Machine-learning estimates for materials that may not exist (not calculations)

[ML-HSE06] C6H15N3O7 (C2/c): estimated band gap = 5.90 eV
[ML-DD-r2SCANH with spin-orbit coupling] gadolinium bismuth oxide Gd3BiO7 (Cmcm): estimated band gap = 3.47 eV
[ML-HSE06] ordered SnTe0.25Se0.75 (Fm-3m): estimated band gap = 0.00 eV
[ML-HSE06] Ta2NbTe2S4 (P3m1): estimated band gap = 0.00 eV